Machine-learning estimates for materials that may not exist

Calculations on Cs3SnF5 (space group Ibam) with ML-HSE06 with spin-orbit coupling where it matters, over all directions yield a conduction-band effective mass of 1.05 m₀. Calculations on Ca₃Nb deposited on HfO₂ with ML-r²SCAN (remark: a learned potential made the glass) yield an ideal work of separation with unrelaxed surfaces of 2.96 J/m^2. Calculations on Al₄CuRh₂ (space group P4/mmm) with ML-r²SCAN yield a formation energy per atom of -0.72 eV per atom. Calculations on CdTe/Al0.875Ga0.125N on AlN(10−10) with ML-HSE06 with spin–orbit coupling (remark: this method failed a lab check) yield a valence band discontinuity ΔE_v (positive if higher in the first layer) of 2.23 eV. With ML-r²SCAN, we obtain for amorphous Si₀.₄₈Ta₀.₄₇Sc₀.₀₅O₁.₃₅N₀.₅₈ (remark: a learned potential made the glass) a formation energy per atom (ΔE_f) of -2.30 eV per atom. With ML-r²SCAN, we obtain for HfO₄Sn (space group P4̄m2) an ε(0) of 18.2. With ML-r²SCAN, we obtain for Va_As× in As₃₂Ga₃₂Ni (space group R3m) (As-rich chemical potentials) a ΔE_f of 2.76 eV. With ML-r²SCAN, we obtain for the (001) surface of Pr2Ca2GeO7 (space group P-421m) (from the bulk band edges) (remark: 4f levels left out) an ionization potential of 3.85 eV. With ML-r²SCAN, we obtain for BCa₃N₃ (space group P4/mmm) a K_0 of 87 GPa. With ML-HSE06, we obtain for O₁₂Pd₆Ru (space group R3̄) an estimated E_gap of 0.00 eV. With ML-r²SCAN+rVV10, we obtain for BaZnO₂ (011̄2) (P3₁21) on an AlSb (110) (F4̄3m) substrate (remark: this method failed a lab check) an ideal work of separation (W_sep) of 1.56 J/m^2. Calculations on Bi₅In₃P₈Sr₆ (space group I222) with ML-r²SCAN+rVV10 yield a formation energy per atom of -0.76 eV per atom. Calculations on C₂H₃O₇VRe (space group P2₁/c) with ML-r²SCAN+rVV10 yield a conduction-band effective mass of 7.5 m₀. With ML-r²SCAN with hybrid band edges, we obtain for the Y₀.₉Si₀.₁O₁.₅₅/GaN insulator-semiconductor interface (remark: a learned potential made the glass; this method failed a lab check) a conduction band offset (CBO, the insulator minus the semiconductor) of 1.70 eV. With ML-r²SCAN+U, we obtain for NiO₄SiZn (space group Cmcm) a conduction-band effective mass of 0.44 m₀. With ML-r²SCAN+rVV10, we obtain for HfMgO₆Rb₃Sc (space group P6̄c2) a conduction-band effective mass of 0.80 m₀. With ML-r²SCAN+rVV10, we obtain for AuBiKRb (space group Pnma) (calculated at 300 K) a κ_lat without phonon-isotope scattering of 0.47 W/(m·K). With ML-r²SCAN+rVV10, we obtain for H₃₀HgN₄P₃₀ (space group P1̄) an effective mass of holes of 5.5 m₀. Calculations on P63/mmc WS2(0001) on Fm-3m LaN(100), fit 2 with ML-r²SCAN+rVV10 (remark: this method failed a lab check) yield an ideal work of separation (W_sep) of 0.58 J/m^2. Calculations on the NdGa₂ (101̄1) (P6/mmm)/SiC (110) (F4̄3m) interface with ML-r²SCAN+rVV10 with HSE06 band edges (remark: this method failed a lab check; 4f levels left out) yield an n-type Schottky barrier of 0.66 eV. With ML-r²SCAN, we obtain for cadmium dihydroxide (Cd(OH)₂) (space group Cm) an effective mass of holes of 2.06 m₀. With ML-r²SCAN+rVV10, we obtain for Ba₃CsIrO₁₃RbTa₃ (space group Cmcm) an effective mass of holes of 3.01 m₀. Calculations on amorphous Ga₂O₃–Sc₂O₃–La₂O₃ (50 mol% Ga₂O₃, 45 mol% Sc₂O₃, 5 mol% La₂O₃) with an ML model of a learned potential yield a dens. of 4.28 g/cc. Calculations on Sb (0001) deposited on VN (001) (rock salt structure) with ML-r²SCAN+rVV10 (remark: this method failed a lab check) yield a separation work of 0.64 J/m^2. Calculations on Cu₅O₄Tl₃ (space group P2₁/c) with ML-HSE06 yield a clamped-ion dielectric permittivity ε(∞) of 6.38. With ML-r²SCAN, we obtain for AlCuIrSc₄Zn (space group Pmmm) a rigidity modulus of 49 GPa. Calculations on the Sr–Mg antisite pair in MgO₆Si₂Sr (space group C2/c) (charge: 0) with ML-r²SCAN yield a swap energy ΔE_swap for two nearby atoms of 2.59 eV. With ML-r²SCAN, we obtain for aluminum orthotantalate (AlTaO₄) (space group I4₁md) a clamped-ion dielectric permittivity ε(∞) of 4.32. Calculations on amorphous P34Se25Te41 with ML-r²SCAN+rVV10 (remark: a learned potential made the glass) yield a modulus of elasticity of 17.8 GPa. With ML-r²SCAN, we obtain for BaCd deposited on HfSiO₄ (remark: a learned potential made the glass; this method failed a lab check) an effective gate work function φ_m,eff of 3.63 eV. Calculations on Os(0001) on LaOBr(001) (matlockite structure) with ML-r²SCAN+rVV10 with HSE06 band edges yield an n-type Schottky barrier of 1.73 eV. Calculations on Hf (0001) deposited on HfSiO₄ (100) (zircon structure) with ML-r²SCAN+rVV10 (remark: this method failed a lab check) yield a separation work of 1.71 J/m^2.